Estimates for ideal, clean interfaces

ML-predicted r2SCAN+rVV10 run on Fmmm Rb2P3(111) on Pm-3m BaZrO3(100) finished: ideal work of separation (W_sep) = 0.66 J/m²
ML-predicted r2SCAN+rVV10 run on tetragonal Ti2N(110) on top of cubic Ca(111) finished: ideal work of separation (W_sep) = 1.83 J/m²
ML-predicted r2SCAN+rVV10 run on Fe2P-type Pd2Si(0001) on top of hexagonal Pm(0001) finished: ideal work of separation (W_sep) = 3.51 J/m²
ML-predicted r2SCAN+rVV10 run on Pm-3m RuAl(100) on Pnma Ba3GeO(010) (remark: this method failed a lab check: work of separation) finished: ideal work of separation (W_sep) = 1.59 J/m²
ML-predicted r2SCAN+rVV10 run on cubic ScAl3(100) on top of α-Al(110) finished: ideal work of separation (W_sep) = 1.99 J/m²
ML-predicted r2SCAN+rVV10 run on cubic HoTl(100) on top of orthorhombic BaI2(001) (remark: this method failed a lab check: work of separation) finished: ideal work of separation (W_sep) = 0.8 J/m²
ML-predicted r2SCAN+rVV10 run on trigonal SrZn2P2(0001) on top of cubic SrS(100) finished: ideal work of separation (W_sep) = 0.61 J/m²
ML-predicted r2SCAN+rVV10 run on H-phase Ti2AlN(0001) on top of tetragonal Hf3Te2(001) finished: ideal work of separation (W_sep) = 2.13 J/m²